Estimates from a network trained on simulations for possibly hypothetical materials (not first-principles results).

Within ML-hybrid DFT (HSE06), Hf9Ba12S10O20 (P-1) is found to have an electronic part of the relative permittivity (ε_el) of 4.59.
GeBPO5 (P21) was studied in ML-r²SCANh, where its electronic part of the relative permittivity (ε_el) equals 2.88.
NbGa2O5 (Cmcm) was studied in ML-HSE06, on the structure from r²SCAN+U, where its electronic part of the relative permittivity (ε_el) equals 4.64.
V3AlGa2O12 (C2/m) was studied in ML-r²SCAN+U, where its electronic part of the relative permittivity (ε_el) equals 5.24.
Within ML-hybrid DFT (HSE06), LaYO3 (P63cm) is found to have an electronic part of the relative permittivity (ε_el) of 3.66.
Within ML-r²SCAN and r²SCAN+rVV10, SiPF (P3m1) is found to have an electronic part of the relative permittivity (ε_el) of 4.65.
GaInCdTeSe3 (P1) was studied in ML-DFT (r2SCAN), where its ion-clamped dielectric constant (r²SCAN) equals 7.13.
In6Zn2MgO12 (P21/m) was studied in ML-r²SCANh, where its electronic part of the relative permittivity (ε_el) equals 3.97.
Within ML-DFT (r2SCAN), TiHg2O4 (Fddd) is found to have an ion-clamped dielectric constant (r²SCAN) of 4.85.
Within ML-DFT (r2SCAN), HgLi2BaGeSeS4 (I-42m) is found to have an ion-clamped dielectric constant (r²SCAN) of 5.45.
Within ML-hybrid DFT (HSE06), GdWO4Cl (Pnma) is found to have an electronic part of the relative permittivity (ε_el) of 3.39.
Within ML-DFT (r2SCAN), CdCa3O4 (Cmmm) is found to have an ion-clamped dielectric constant (r²SCAN) of 3.85.
Within ML-r²SCAN and r²SCAN+rVV10, Ga4Te3S (P63mc) is found to have an electronic part of the relative permittivity (ε_el) of 8.0.
Al5Bi3O12 (C2/c) was studied in ML-DFT (r2SCAN), where its ion-clamped dielectric constant (r²SCAN) equals 4.42.
Within ML-r²SCAN and r²SCAN+rVV10, GeSnO3 (P-1) is found to have an electronic part of the relative permittivity (ε_el) of 4.43.
Within ML-hybrid DFT (HSE06), Li2SnO3 (lithium stannate) (C2/c) is found to have an electronic part of the relative permittivity (ε_el) of 3.37.
Within ML-hybrid DFT (HSE06), HgCd4Mg3Se2S6 (P3m1) is found to have an electronic part of the relative permittivity (ε_el) of 5.09.
Within ML-r²SCAN and r²SCAN+rVV10, SnInBSe5 (P-1) is found to have an electronic part of the relative permittivity (ε_el) of 8.6.
Within ML-hybrid DFT (HSE06), TaVO4 (I41md) is found to have an electronic part of the relative permittivity (ε_el) of 5.09.
Within ML-hybrid DFT (HSE06), FeHfS3O12 (Cc) is found to have an electronic part of the relative permittivity (ε_el) of 2.56.
Na2SiO3 (sodium metasilicate) (Cmc21) was studied in ML-DFT (r2SCAN), where its ion-clamped dielectric constant (r²SCAN) equals 2.36.
Within ML-DFT (r2SCAN), HAcO2 (P43212) is found to have an electronic part of the relative permittivity (ε_el) of 3.57.
Within ML-DFT (r2SCAN), Ca3Nb2O2(AsO4)4 (R3) is found to have an electronic part of the relative permittivity (ε_el) of 3.40.
ScSbO4 (I41/a) was studied in ML-DFT (r2SCAN), where its electronic part of the relative permittivity (ε_el) equals 4.54.